ML estimates for possibly hypothetical materials (not simulated directly)

Task: estimate the ML-r2SCAN result for melt-quenched amorphous Pb0.13Si0.59B0.28 (remark: a learned potential made the glass).
Answer: density ρ 4.86 g/cm³

Task: estimate the ML-r2SCAN+rVV10 with HSE06 band edges result for a TaC(100) contact to CdZnTe2(100) [zincblende (110)] (remark: this method failed a lab check).
Answer: φBn 0.69 eV

Task: estimate the ML-r2SCAN result for melt-quenched amorphous Hf0.91Sr0.05La0.04O1.93 (remark: a learned potential made the glass).
Answer: static k value 18.9

Q: What does ML-HSE06 + spin-orbit coupling give for Al0.0625Ga0.9375As0.4375Sb0.5625/GaAs on GaAs(001) (remark: this method failed a lab check)?
A: The conduction band offset ΔEc (positive if lower in Al0.0625Ga0.9375As0.4375Sb0.5625) is -0.22 eV.

Task: estimate the ML-r2SCAN result for RbK2LuV2O8 (No. 164).
Answer: K0 56 GPa

Task: estimate the ML-r2SCAN result for Sc2Al6GaN9 (R-3m) (temperature: 300).
Answer: average lattice thermal conductivity κL at 300 K without isotope scattering (Boltzmann transport equation, r2SCAN) 37 W m-1 K-1

Q: What does ML-r2SCAN+rVV10 give for the (112) surface of Mg4Ge11Po16 (P4/mmm)?
A: The work function is 4.49 eV.

Q: What does ML-r2SCAN give for Zr3SiB5 (No. 189)?
A: The direction-averaged coefficient of linear thermal expansion (CLTE) at 300 K is 6.2 ppm/°C.

Task: estimate the ML-r2SCAN+rVV10 result for Ni2ZnTe3 (No. 164).
Answer: estimated band gap 0.00 eV

Task: estimate the ML-r2SCAN result for the Zr5Si3/SiGe(100) contact.
Answer: interface energy per unit area 0.78 J/m^2

Q: What does ML-r2SCAN+U, with HSE06's ε∞ give for Li2NiTiO4 (No. 15)?
A: The low-frequency dielectric constant is 28.1.

Q: What does ML-r2SCAN+rVV10 with HSE06 band edges give for single-layer MoSSe (Se side down) in contact with Nb(100) (remark: this method failed a lab check)?
A: The φBn is 0.82 eV.